| Crystal | Space group | Theory | Result |
|---|---|---|---|
| MnPBr | C2/m | ML-r²SCAN+rVV10 | plasma frequency 1.50 eV |
| LaYAgAl | F-43m | ML-r2SCAN | plasma frequency 2.88 eV |
| SrCuIn5 | Cm | ML-r2SCAN | plasma frequency 4.97 eV |
| NdNiSi | Pnma | ML-r2SCAN | plasma frequency 2.95 eV |
| ZrCuZn5 | P4/mmm | ML-r2SCAN | plasma frequency 5.08 eV |
| ScIr5Ge2 | Immm | ML-r2SCAN | plasma frequency 3.96 eV |
| Ca4Si8IrPdRh6 | P-3 | ML-r2SCAN | plasma frequency 3.33 eV |
| Ag2Sn3Rh6Au | Fm-3m | ML-r2SCAN | plasma frequency 4.16 eV |
| Zr3V4N2 | P-1 | ML-r2SCAN | plasma frequency 2.34 eV |
| Ti2MnGa | P63/mcm | ML-r2SCAN | plasma frequency 2.68 eV |
| Cu14FeHf | P-6m2 | ML-r2SCAN | plasma frequency 3.85 eV |
| Y2Ni2Pt3 | C2/m | ML-r2SCAN | plasma frequency 3.21 eV |
| Mn14In7Fe8NiPd21 | Cmmm | ML-r2SCAN | plasma frequency 4.13 eV |
| MnCo4 | Pm-3m | ML-r2SCAN | plasma frequency 6.32 eV |
| MgWPd6 | P4/mmm | ML-r2SCAN | plasma frequency 2.50 eV |
| HfMn6In | Amm2 | ML-r2SCAN | plasma frequency 2.27 eV |
| Au3Ru2Sn4 | Cmcm | ML-r2SCAN | plasma frequency 3.46 eV |
| Ta2Ga4AgPt2Au12 | I4/mmm | ML-r2SCAN | plasma frequency 4.47 eV |
| V2WAl | Ama2 | ML-r2SCAN | plasma frequency 2.79 eV |
| Hf2Li2Al | Fdd2 | ML-r2SCAN | plasma frequency 2.68 eV |
| La4PtCd | F-43m | ML-r²SCAN, from the Fermi surface | mean plasma frequency 1.57 eV |
| ThNb3SiNiGe | C2 | ML-r2SCAN | plasma frequency 2.39 eV |
| Mg3ThGa12 | P4/mmm | ML-r2SCAN | plasma frequency 6.86 eV |
| LaAuGa3 | Pbcm | ML-r²SCAN+rVV10 | plasma frequency 3.39 eV |
| UNi4In | F-43m | ML-r2SCAN | plasma frequency 1.92 eV |
| Y3PtMg | Pnma | ML-r2SCAN | plasma frequency 1.92 eV |
| Y2CuSn2 | Cm | ML-r2SCAN | plasma frequency 2.51 eV |
| Ni2Zn2Al | Imma | ML-r2SCAN | plasma frequency 5.85 eV |
| VNi2In | P42/mmc | ML-r2SCAN | plasma frequency 2.78 eV |
| Ta3RhPt2 | P4/mmm | ML-r2SCAN | plasma frequency 6.22 eV |
| Al12Ge | Im-3 | ML-r2SCAN | plasma frequency 8.20 eV |
| Gd3Sn3Mo2Pd4 | P3m1 | ML-r2SCAN | plasma frequency 2.27 eV |